Estimated by a model fitted to DFT

cubic InSb(110) covered by hexagonal ScB2(10-11) by ML-predicted r2SCAN+rVV10 (remark: this method failed a lab check: work of separation) => ideal work of separation 1.44 J m-2
MAX-phase Zr2InN(0001) covered by A15 Cr3Si(111) by ML-predicted r2SCAN+rVV10 => ideal work of separation 4.79 J m-2